Compound & Symmetry & Functional & Transverse sound velocity [km s⁻¹] \\
\hline
GaZnAg$_{2}$Te$_{4}$ & I-42m & ML-r2SCAN+rVV10 & 1.35 \\
Y4CuAg & P4/mmm & ML-r2SCAN & 2.29 \\
LiLaSiO$_{4}$ (lithium lanthanum orthosilicate) & P2$_{1}$/c & ML-r2SCAN & 3.28 \\
Mn2Ti2CSb2 & I4/mmm & ML-r2SCAN & 2.73 \\
GaBBi2 & I-42d & ML-r2SCAN+rVV10 & 2.15 \\
Y3Cu9Ge3Ir2Pd7 & P3m1 & ML-r2SCAN & 2.21 \\
As2Sr3 & C2/m & ML-r2SCAN+rVV10 & 2.02 \\
Co$_{3}$MnTi$_{2}$ & P6$_{3}$/mmc & ML-r2SCAN & 2.86 \\
BePtTiSi & F-43m & ML-r2SCAN & 2.45 \\
Pt$_{2}$PdIn$_{4}$ & R-3m & ML-r2SCAN & 1.39 \\
SnTa6O8 & R-3 & ML-r2SCAN & 2.90 \\
Tb2Ni5C3 & P4/mbm & ML-r2SCAN & 2.90 \\
Sm$_{2}$O$_{2}$S (samarium oxysulfide) & P-3m1 & ML-r2SCAN & 3.10 \\
Au4CuMg & P4/mmm & ML-r2SCAN & 1.28 \\
NiZrGe & P-62m & ML-r2SCAN & 3.26 \\
Zr18H16MnN5O4 & P-1 & ML-r2SCAN+rVV10 & 3.60 \\
RhMg$_{2}$Se & R-3m & ML-r2SCAN+rVV10 & 2.46 \\
TaPt$_{3}$Te$_{4}$ & P-43m & ML-r2SCAN+rVV10 & 1.28 \\
BiHfB$_{4}$ & Cmmm & ML-r2SCAN & 2.60 \\
Fe$_{3}$NiCa$_{2}$ & P4/mmm & ML-r2SCAN & 2.58 \\
GeSiP$_{2}$O$_{8}$ & C2/m & ML-r2SCAN & 4.29 \\
Au$_{2}$Mg$_{5}$Sc & Immm & ML-r2SCAN & 2.12 \\
BaPd2Si2 & Cm & ML-r2SCAN & 2.19 \\
TlInGe$_{6}$Rh$_{4}$ & P-31m & ML-r2SCAN & 1.85 \\
Cs$_{2}$Te$_{2}$O$_{5}$ & P2$_{1}$/c & ML-r2SCAN & 1.54 \\
Sn$_{4}$NiV & P-4 & ML-r2SCAN+rVV10 & 2.43 \\
Rh$_{6}$Ga$_{5}$Mg$_{10}$ & C2/m & ML-r2SCAN & 2.74 \\
Bi$_{6}$Sb$_{4}$O$_{12}$Te$_{3}$ & Fd-3m & ML-r2SCAN & 1.77 \\
Ca$_{2}$W & C2/m & ML-r2SCAN & 2.00 \\
AlZn$_{3}$Mg & Cmme & ML-r2SCAN & 2.45 \\
Mo$_{2}$SrBaO$_{8}$ & I-4m2 & ML-r2SCAN & 2.05 \\
WLuBiO$_{6}$ & P-31c & ML-r2SCAN & 2.68 \\